Estimates, from a fitted model

# ML-estimated forbidden gap [eV]; ML-estimated compression modulus [GPa]
CdGa$_2$Se$_{2.7}$Te$_{1.3}$ is 2.14, 38
In$_4$S$_7$Sn is 1.95, 41
CaBiBrO2 is 3.45, 45
Sc$_2$CdS$_{3.92}$O$_{0.08}$ is 2.29, 90
Cs$_2$Cd$_{0.2}$Hg$_{5.8}$S$_7$ is 1.64, 37
Cu$_2$Eu$_3$O$_8$Y is 1.91, 140
AlCa$_2$CrO$_5$ is 3.18, 140
KSe$_2$Tm is 3.22, 41
Sb$_{0.06}$Bi$_{1.94}$Te$_3$ is 0.17, 35
Cu3Se2Cl2 is 1.35, 41
Br$_3$FeO$_9$ is 2.47, 33
K2AuSi0.15Sb0.85 is 1.19, 19
rubidium hexabromoplatinate(IV) is 1.81, 14
Na$_{0.9}$Rb$_{0.1}$InSnS$_4$ is 2.42, 25
Ti0.97Mg0.03O2 (I41/amd) is 3.21, 190
O$_8$Sr$_3$Ta$_2$ is 4.78, 100